Estimates, from a fitted model

Columns: ML-estimated band gap energy [electron-volts]; ML-estimated volume per atom [Å³ per atom]
Pb3I3RhBr6: 1.8 33.3
Al0.94Ga0.06N: 5.8 10.52
Rb0.8PH0.2N2: 5.5 14.01
CaLaTeO: 2.0 24.2
Gd6MnSn6SeO24: 3.9 13.18
RbNa3PbO4: 2.4 17.11
ZnCu1.7Ag0.3SnSe4: 1.0 23.4
Fe3MoS2O10: 2.2 13.11
NdCs1.6Ni0.4P2: 0.70 31.6
KO1.92N0.08: 2.3 17.84
Na1.01Ag0.15In1.18Sb0.66O4: 3.2 12.66
RbYP2N0.21O6.79: 6.8 15.62
Ca3Er2P4S16 (Pbcn, No. 60): 3.0 22.7
TbNiTe3 (Pnma, No. 62): 0.14 25.4
SrAg2GeSe4 (I222): 1.4 25.4
Pb0.75Ag0.25Se: 0.29 26.9